## Tl8SeSBr4 [I-4, no. 82]
ML-r2SCAN results
bulk modulus: 16.7 GPa

## orthorhombic Sr2In2O5 (100)/tetragonal Sr3Ti2O7 (001) heterojunction
ML-r2SCAN+rVV10 with HSE06 band edges results
valence band discontinuity ΔEv (positive if higher in Sr2In2O5): 1.23 eV

## Os4ZnAl6Si [P4mm, no. 99], evaluated at temperature T = 300 K
ML-r2SCAN results
isotopically pure lattice thermal conductivity: 10.5 W/m-K

## hexagonal LaSeF (10-10)/cubic CaF2 (110) heterojunction
ML-r2SCAN+rVV10 with HSE06 band edges results
valence band discontinuity ΔEv (positive if higher in LaSeF): 4.23 eV